| formula | method | remark | result |
|---|---|---|---|
| Sn0.25Ge0.75/In0.1875Al0.5625Ga0.25As on Ge(110) | ML-HSE06 + SOC | this method failed a lab check | conduction band step from Sn0.25Ge0.75 to In0.1875Al0.5625Ga0.25As 0.42 eV |
| GaAs1−xSbx (x = 0.0625)/In0.125Al0.4375Ga0.4375P, (001) orientation, at the in-plane lattice constant of GaAs | ML-HSE06 + SOC | this method failed a lab check | conduction band step from GaAs0.9375Sb0.0625 to In0.125Al0.4375Ga0.4375P 0.04 eV |
| CdSe/CdS1−xSex (x = 0.5625), (001) orientation, at the in-plane lattice constant of AlP0.0625Sb0.9375 | ML-HSE06 + SOC | this method failed a lab check | conduction band step from CdSe to CdS0.4375Se0.5625 0.05 eV |
| AlxGa1−xP (x = 0.375)/Si, (110) orientation, at the in-plane lattice constant of Ge | ML-HSE06 + SOC | this method failed a lab check | conduction band step from Al0.375Ga0.625P to Si -0.44 eV |
| Si0.84375Ge0.0625Sn0.09375/Pb0.3125Sn0.6875 on Si(001) | ML-HSE06 + SOC | this method failed a lab check | conduction band step from Si0.84375Ge0.0625Sn0.09375 to Pb0.3125Sn0.6875 0.04 eV |
| ZnxCd1−xSe (x = 0.5625)/InAs1−xPx (x = 0.75), (110) orientation, at the in-plane lattice constant of InAs | ML-HSE06 + SOC | this method failed a lab check | conduction band step from Zn0.5625Cd0.4375Se to InAs0.25P0.75 -0.14 eV |
| MgS1−xSex (x = 0.1875)/MgSe, (001) orientation, at the in-plane lattice constant of InP | ML-HSE06 + SOC | this method failed a lab check | conduction band step from MgS0.8125Se0.1875 to MgSe -0.12 eV |
| GaAs1−xPx (x = 0.875)/In0.3125Al0.6875As0.3125P0.6875, (001) orientation, at the in-plane lattice constant of GaAs0.375P0.625 | ML-HSE06 + SOC | this method failed a lab check | conduction band step from GaAs0.125P0.875 to In0.3125Al0.6875As0.3125P0.6875 -0.31 eV |
| In0.5Ga0.5As0.5625P0.4375/GaAs, (001) orientation, at the in-plane lattice constant of GaAs | ML-HSE06 + SOC | this method failed a lab check | conduction band step from In0.5Ga0.5As0.5625P0.4375 to GaAs 0.13 eV |
| ZnxMg1−xSe (x = 0.75)/InxGa1−xAs (x = 0.375), (110) orientation, at the in-plane lattice constant of Si0.25Ge0.75 | ML-HSE06 + SOC | this method failed a lab check | conduction band step from Zn0.75Mg0.25Se to In0.375Ga0.625As -0.42 eV |
| In0.8125Ga0.1875As0.5625P0.4375/In0.1875Al0.75Ga0.0625As0.625Sb0.375, (110) orientation, at the in-plane lattice constant of In0.875Al0.125P | ML-HSE06 + SOC | this method failed a lab check | conduction band step from In0.8125Ga0.1875As0.5625P0.4375 to In0.1875Al0.75Ga0.0625As0.625Sb0.375 0.72 eV |
| InAs/CdxMg1−xSe (x = 0.1875), (110) orientation, at the in-plane lattice constant of AlAs0.375Sb0.625 | ML-HSE06 + SOC | this method failed a lab check | conduction band step from InAs to Cd0.1875Mg0.8125Se 0.93 eV |
| In0.0625Al0.9375As0.0625P0.9375/GaP on GaAs(001) | ML-HSE06 + SOC | this method failed a lab check | conduction band step from In0.0625Al0.9375As0.0625P0.9375 to GaP 0.25 eV |
| In0.5625Al0.125Ga0.3125As/In0.5Al0.5As0.3125P0.6875, (001) orientation, at the in-plane lattice constant of GaAs | ML-HSE06 + SOC | this method failed a lab check | conduction band step from In0.5625Al0.125Ga0.3125As to In0.5Al0.5As0.3125P0.6875 0.53 eV |
| InAs/In0.0625Al0.9375Sb on GaAs0.25Sb0.75(001) | ML-HSE06 + SOC | this method failed a lab check | conduction band step from InAs to In0.0625Al0.9375Sb 1.21 eV |
| InxAl1−xN (x = 0.0625)/In0.0625Al0.1875Ga0.75N, (0001) orientation, at the in-plane lattice constant of GaN | ML-HSE06 + SOC | this method failed a lab check | conduction band step from In0.0625Al0.9375N to In0.0625Al0.1875Ga0.75N -0.97 eV |
| InxAl1−xP (x = 0.25)/Al0.5Ga0.5As0.25P0.75, (110) orientation, at the in-plane lattice constant of In0.1875Al0.1875Ga0.625As | ML-HSE06 + SOC | this method failed a lab check | conduction band step from In0.25Al0.75P to Al0.5Ga0.5As0.25P0.75 0.06 eV |
| InxGa1−xAs (x = 0.125)/Al0.8125Ga0.1875As0.75Sb0.25, (001) orientation, at the in-plane lattice constant of InP | ML-HSE06 + SOC | this method failed a lab check | conduction band step from In0.125Ga0.875As to Al0.8125Ga0.1875As0.75Sb0.25 0.67 eV |
| InxGa1−xP (x = 0.6875)/AlxGa1−xAs (x = 0.5), (110) orientation, at the in-plane lattice constant of Ge | ML-HSE06 + SOC | this method failed a lab check | conduction band step from In0.6875Ga0.3125P to Al0.5Ga0.5As 0.34 eV |
| InAs/GaAs1−xSbx (x = 0.8125), (001) orientation, at the in-plane lattice constant of InP | ML-HSE06 + SOC | this method failed a lab check | conduction band step from InAs to GaAs0.1875Sb0.8125 0.86 eV |
| InxGa1−xAs (x = 0.5625)/InxGa1−xP (x = 0.6875), (001) orientation, at the in-plane lattice constant of In0.75Ga0.25As | ML-HSE06 + SOC | this method failed a lab check | conduction band step from In0.5625Ga0.4375As to In0.6875Ga0.3125P 0.42 eV |
| GaAs1−xPx (x = 0.1875)/Al0.9375Ga0.0625As0.375P0.625, (001) orientation, at the in-plane lattice constant of GaAs | ML-HSE06 + SOC | this method failed a lab check | conduction band step from GaAs0.8125P0.1875 to Al0.9375Ga0.0625As0.375P0.625 -0.26 eV |
| In0.125Al0.4375Ga0.4375N/AlxGa1−xN (x = 0.125), (0001) orientation, at the in-plane lattice constant of Mg0.1875Zn0.8125O | ML-HSE06 + SOC | this method failed a lab check | conduction band step from In0.125Al0.4375Ga0.4375N to Al0.125Ga0.875N -0.02 eV |
| ZnS1−xTex (x = 0.125)/AlAs, (110) orientation, at the in-plane lattice constant of GaAs | ML-HSE06 + SOC | this method failed a lab check | conduction band step from ZnS0.875Te0.125 to AlAs 0.27 eV |
| AlSb/In0.1875Al0.8125As0.4375Sb0.5625 on In0.75Al0.25As(001) | ML-HSE06 + SOC | this method failed a lab check | conduction band step from AlSb to In0.1875Al0.8125As0.4375Sb0.5625 0.02 eV |
| In0.375Al0.125Ga0.5As0.9375P0.0625/CdSe, (001) orientation, at the in-plane lattice constant of InP | ML-HSE06 + SOC | this method failed a lab check | conduction band step from In0.375Al0.125Ga0.5As0.9375P0.0625 to CdSe -0.26 eV |
| Al0.1875Ga0.8125As0.0625P0.9375/AlP, (001) orientation, at the in-plane lattice constant of Si0.3125Ge0.6875 | ML-HSE06 + SOC | this method failed a lab check | conduction band step from Al0.1875Ga0.8125As0.0625P0.9375 to AlP -0.34 eV |
| In0.375Ga0.625As0.5625P0.4375/GaAs1−xPx (x = 0.125), (110) orientation, at the in-plane lattice constant of Ge | ML-HSE06 + SOC | this method failed a lab check | conduction band step from In0.375Ga0.625As0.5625P0.4375 to GaAs0.875P0.125 0.08 eV |
| In0.1875Ga0.8125As/In0.6875Ga0.3125As0.1875P0.8125 on InP(110) | ML-HSE06 + SOC | this method failed a lab check | conduction band step from In0.1875Ga0.8125As to In0.6875Ga0.3125As0.1875P0.8125 0.24 eV |
| AlAs1−xPx (x = 0.0625)/AlAs, (001) orientation, at the in-plane lattice constant of GaAs | ML-HSE06 + SOC | this method failed a lab check | conduction band step from AlAs0.9375P0.0625 to AlAs 0.02 eV |
| InxGa1−xAs (x = 0.75)/AlAs, (001) orientation, at the in-plane lattice constant of InP | ML-HSE06 + SOC | this method failed a lab check | conduction band step from In0.75Ga0.25As to AlAs 0.74 eV |
| InxAl1−xAs (x = 0.1875)/Ge1−xSnx (x = 0.03125), (110) orientation, at the in-plane lattice constant of Ge | ML-HSE06 + SOC | this method failed a lab check | conduction band step from In0.1875Al0.8125As to Ge0.96875Sn0.03125 -0.10 eV |